Surrogate-model predictions

Pm-3m LaPd3(111) on Pmmn TaNi3(100)
functional: estimated r2SCAN+rVV10
work per unit area to separate the interface into two free surfaces: 3.42 J/m²